Rough figures, taken from calculations and perturbed at random

According to approximate DFT-HSE06, the Ta-N pair (Ta(Hf)–N(i)) in monoclinic HfO2 (remark: Ta_Hf–N_i can rearrange into a lower defect; N_i(-3) can rearrange into a lower defect; the host may rearrange around N_i(-3); N_i can rearrange into a lower defect) has a binding energy (positive if bound) for (Ta(Hf)–N(i))^{-3} formed from Ta(Hf)^{0} + N(i)^{-3} of 0.05 eV.